## Ca7BeNb8Br48 (space group R3m)
ML-DFT-HSE06 results
estimated bandgap energy: 1.29 eV

## Na2O (111) (antifluorite structure)–Au (001) interface
ML-r²SCAN+rVV10 with HSE06 band edges results
Schottky barrier Φn: 2.60 eV

## β-Ga2O3 (100)–Hf5Ge3 interface
ML-DFT-r2SCAN results
interfacial energy per unit area (γ_int): -2.49 J/m2

## ZrNi4Cd (space group F-43m, #216)
ML-DFT-r2SCAN results
estimated bandgap energy: 0.00 eV

## Ca2MnAs2 (space group Cmc21, #36), evaluated at temperature T = 300 K
ML-DFT-r2SCAN results
isotope-pure lattice thermal conductivity (LTC): 2.96 W/m·K

## KCl (100) on K2HgO2 (001)
ML-r²SCAN+rVV10 results
remark: this method failed a lab check
ideal work of separation: 0.29 J/m2

## Rb2HgF6 (space group P-3m1, #164)
ML-DFT-HSE06 results
estimated bandgap energy: 2.12 eV

## CoGeS (space group Pbca)
ML-DFT-r2SCAN results
shear modulus μ: 108 GPa